Output of a DFT surrogate for real and hypothetical materials (not first-principles results).

## Mg₁₄TiVO₁₆ (magnesium titanium vanadium oxide) [Pmmm], (1 1 2)-oriented surface, from the bulk band edges
ML-HSE06 results
IP: 2.81 eV

## BaAg₂Te₂ (barium silver telluride) [Pnma], (1 0 0)-oriented surface, from the bulk band edges
ML-r2SCAN+rVV10 results
IP: 3.82 eV

## SrCrF₆ (strontium chromium fluoride) [Fm3̄m], (3 1 1)-oriented surface, from the bulk band edges
ML-HSE06 results
IP: 9.35 eV

## Cd₂S₃O₈ [Pca2₁], (0 1 0)-oriented surface, from the bulk band edges
ML-HSE06 results
IP: 8.27 eV

## BiNbO4 [P3], (01-11) surface, from the bulk band edges
ML-HSE06 results
IP: 7.76 eV

## Rb2NiO2 [I4/mmm], (001) surface, from the bulk band edges
ML-r2SCAN+U results
IP: 3.62 eV

## Nd3BiO7 [P-1], (102) surface, from the bulk band edges
ML-HSE06 results
remark: 4f levels left out
IP: 6.94 eV

## Sr2Mn3O3S2 [Pbam], (110) surface, from the bulk band edges
ML-r2SCAN results
IP: 3.97 eV

## SrGe₆N₈ [Imm2], (1 1 0)-oriented surface, from the bulk band edges
ML-r2SCAN results
IP: 5.23 eV

## Ta8TiNi4O19 [P42/mbc], (100) surface, from the bulk band edges
ML-HSE06 results
IP: 4.47 eV

## Ga₃LuSe₃O₃ [P1], (1 0 0)-oriented surface, from the bulk band edges
ML-HSE06 results
IP: 6.67 eV

## Ba₇Rh₄S₁₃ (barium rhodium sulfide) [C2/c], (1 0 0)-oriented surface, from the bulk band edges
ML-HSE06 results
IP: 4.12 eV

## TiBaGeO₅ [C2/c], (1 0 0)-oriented surface, from the bulk band edges
ML-HSE06 results
IP: 7.27 eV

## CsFe(CO3)2 [R-3], (11-20) surface, from the bulk band edges
ML-HSE06 results
IP: 7.89 eV

## CsO3 [P21/c], (001) surface, from the bulk band edges
ML-r2SCAN results
IP: 4.88 eV

## BiBS3F9 [P-1], (10-2) surface, from the bulk band edges
ML-r2SCAN+rVV10 results
IP: 7.64 eV